Surrogate-model predictions

monoclinic HfO2 in P21/c, vacancy on the O sublattice next to the Mo-on-Hf substitution | ML-HSE06 | energy released by the reaction Mo_Hf(-1) + v_O(-1) → Mo_Hf–v_O(-2) 1.44 eV
monoclinic ZrO2, niobium on the zirconium site beside barium in place of one zirconium atom | surrogate HSE06 | energy gain upon Ba_Zr(-2) + Nb_Zr(0) → Ba_Zr–Nb_Zr(-2) 0.2 eV